Estimated by a model fitted to DFT

With ML-r²SCAN+rVV10, we obtain for MgF$_2$(101) with a K$_2$Se(111) overlayer a work of interfacial separation of 0.34 J m-2.

Calculations on Nd$_2$O$_2$Se(0001) with a Zr$_2$Ni(211) overlayer with ML-r²SCAN+rVV10 (remark: this method failed a lab check: work of separation) yield a work of interfacial separation of 1.96 J m-2.

Calculations on TmTl(111) with a Ti$_2$GaC(0001) overlayer with ML-r²SCAN+rVV10 yield a work of interfacial separation of 3.01 J m-2.

Calculations on NbO(100) with a Rh(111) overlayer with ML-r²SCAN+rVV10 yield a work of interfacial separation of 5.13 J m-2.

With ML-r²SCAN+rVV10, we obtain for IrO$_2$(110) covered by Zn(0001) (remark: this method has passed no lab check, and failed one on pairs that react) a work of separation (WoS) of 2.1 J m-2.

Calculations on ε-TaN-structured TaN(10$\bar{1}$1) covered by Li(110) with ML-r²SCAN+rVV10 (remark: this method has passed no lab check, and failed one on pairs that react) yield a work of separation (WoS) of 2.32 J m-2.

With ML-r²SCAN+rVV10, we obtain for hexagonal Co(10$\bar{1}$0) with a SrSn(010) overlayer a work of interfacial separation of 1.67 J m-2.

With ML-r²SCAN+rVV10, we obtain for VIr$_3$(111) with a Cu$_3$Au(111) overlayer a work of interfacial separation of 4.26 J m-2.

Calculations on Ti-terminated Ti$_2$AlC(0001) covered by Sc(0001) with ML-r²SCAN+rVV10 (remark: this method has passed no lab check, and failed one on pairs that react) yield a work of separation (WoS) of 3.27 J m-2.

With ML-r²SCAN+rVV10, we obtain for RbLaO$_2$(0001) with a hexagonal Co(10$\bar{1}$0) overlayer (remark: this method failed a lab check: work of separation) a work of interfacial separation of 0.49 J m-2.

With ML-r²SCAN+rVV10, we obtain for Ca$_3$SnO(100) with a MgAu(110) overlayer (remark: this method failed a lab check: work of separation) a work of interfacial separation of 1.07 J m-2.

With ML-r²SCAN+rVV10, we obtain for GeS$_2$(001) with a HfC(100) overlayer (remark: this method failed a lab check: work of separation) a work of interfacial separation of 0.7 J m-2.

Calculations on RbHoSe$_2$(10$\bar{1}$4) with a TiRe(110) overlayer with ML-r²SCAN+rVV10 (remark: this method failed a lab check: work of separation) yield a work of interfacial separation of 1.46 J m-2.

Calculations on RbNdS$_2$(0001) with a Co$_2$MnSn(100) overlayer with ML-r²SCAN+rVV10 (remark: this method failed a lab check: work of separation) yield a work of interfacial separation of 0.5 J m-2.

With ML-r²SCAN+rVV10, we obtain for MgB$_7$(001) with a LaPd$_3$(111) overlayer (remark: this method failed a lab check: work of separation) a work of interfacial separation of 3 J m-2.

Calculations on ScS(100) with a Ti$_3$O(0001) overlayer with ML-r²SCAN+rVV10 yield a work of interfacial separation of 2.35 J m-2.